Machine-learning estimates (not calculations)

According to ML-r²SCAN, the (101) surface of YRhSn (Pnma) has a work function φ of 3.34 eV.